Approximate values: calculated results with some random noise added.

If you need the electron barrier for Ta2B on 4H-SiC(000-1) (remark: this method failed its lab check), approximate r2SCAN with HSE06 band edges gives 1.5 eV.
Based on approximate r2SCAN+rVV10 with HSE06 band edges, the electron barrier for the Sb(0001)/monolayer Bi2Se3 junction (remark: this method failed a lab check: a barrier's change between two contacts, against spectra) is estimated at -0.70 eV.
For the electron barrier for TiS on AlGaN2(10-10) (remark: this method failed its lab check), the approximate r2SCAN with HSE06 band edges value is 0.99 eV.
The approximate r2SCAN with HSE06 band edges number for the electron barrier of PdTe on InGaAs2(001) (remark: this method failed its lab check) is about -0.08 eV.
If approximate r2SCAN with HSE06 band edges is used for TiZn3 on 6H-SiC(0001) (remark: this method failed its lab check), the resulting electron barrier is 1.1 eV.
